Approximate values from a learned model for real and hypothetical materials (not first-principles results)

[ML-r²SCAN] (110)-oriented LiBaIrF6 surface (F-43m): E_surf = 0.59 J/m^2
[ML-r2SCAN+rVV10] (001)-oriented BeAl3Ga3Te2P4Se2 surface (P-42m): E_surf = 0.80 J/m^2
[ML-r²SCAN] (001)-oriented Hf4WSi4 surface (I4/m): E_surf = 1.96 J/m^2
[ML-r²SCAN] (001)-oriented AuSi15C16 surface (Cm): E_surf = 2.23 J/m^2
[ML-r2SCAN+rVV10] (100)-oriented CsCa3SiAs surface (P-421m): E_surf = 0.55 J/m^2
[ML-r²SCAN] (102)-oriented PbRu2O6 surface (P21212): E_surf = 0.97 J/m^2
[ML-r²SCAN] Ca3Y3SiOs3Ru (R-3m), (01-15) surface: E_surf = 0.92 J/m^2
[ML-r²SCAN] (310)-oriented BaSr3Sc2Ta2O12 surface (Pn-3): E_surf = 1.46 J/m^2
[ML-r²SCAN] (001)-oriented Gd2ZnO4 surface (C2/m): E_surf = 0.71 J/m^2
[ML-r²SCAN] (112)-oriented Nb2S surface (I4/mmm): E_surf = 1.33 J/m^2
[ML-r²SCAN] (0001)-oriented Co8HfTi9B36 surface (R-3m): E_surf = 2.35 J/m^2
[ML-r2SCAN+rVV10] (20-1)-oriented Ba2NbH5C5N6 surface (C2/c): E_surf = 0.38 J/m^2